Mn3RhO8 [Cmc21]
functional: ML-r²SCAN+U
elastic modulus c11: 278 GPa

CoK2S2 [No. 72]
functional: ML-r²SCAN+rVV10
elastic modulus c11: 45 GPa

Sc2Pd3Si5 [Ibam]
functional: ML-r2SCAN
elastic modulus c11: 188 GPa

KPrGeSe4 [P21]
functional: ML-r²SCAN+rVV10
elastic modulus c11: 52 GPa

Sr2TaMoO6 [P21/c]
functional: ML-r²SCAN+U
elastic modulus c11: 273 GPa

Er4GeSbAu2 [No. 111]
functional: ML-r2SCAN
elastic modulus c11: 130 GPa

TiSiPt6O2 [No. 148]
functional: ML-r2SCAN
elastic modulus c11: 313 GPa

InGa2B [Pmmm]
functional: ML-r2SCAN
elastic modulus c11: 132 GPa

FeCo2Pt2S6 [P3m1]
functional: ML-r2SCAN
elastic modulus c11: 176 GPa

Pd2YCa [No. 26]
functional: ML-r2SCAN
elastic modulus c11: 105 GPa

NbVSc2Ge2 [No. 63]
functional: ML-r2SCAN
elastic modulus c11: 168 GPa

PdBaPO6 [No. 149]
functional: ML-r2SCAN
elastic modulus c11: 209 GPa

Ni6LaAs4 [No. 187]
functional: ML-r2SCAN
elastic modulus c11: 223 GPa

SrCoTiN [P4/nmm]
functional: ML-r2SCAN
elastic modulus c11: 176 GPa

CoGa2Zr3CaC6 [No. 63]
functional: ML-r2SCAN
elastic modulus c11: 320 GPa

Na3In12AgP8O8 [C2/c]
functional: ML-r²SCAN+rVV10
elastic modulus c11: 102 GPa